## diyttrium tritelluride (Pnma)
ML-r²SCAN results
predicted band gap: 0.26 eV

## Ni₄GaTlHf₃Sb₆ (P2₁)
ML-r2SCAN+rVV10 results
orientation-averaged linear expansion coefficient α(300 K): 10.7 ppm/K

## TiAgTlSe₃ (Cmcm)
ML-r2SCAN+rVV10 results
electron effective mass m*: 0.87 m₀

## Cd₄Pt₂Ba (P4₂/mnm)
ML-r2SCAN, from the Fermi surface results
average plasma frequency ωp: 4.62 eV